Estimated by a model fitted to DFT

| Formula | Space group | Case | Theory | Result |
|---|---|---|---|---|
| HfO2 | Pca21 | As migration by the vacancy mechanism, polar orthorhombic, on O's site, paired with a vacancy of O, charge -1 | estimated r2SCAN | migration barrier 3 eV |
| Si-I | - | Ge on Si's site next to P on Si's site | ML-estimated HSE06 | charge-conserving binding energy for Ge_Si(0) + P_Si(+1) → Ge_Si–P_Si(+1) -0.01 eV |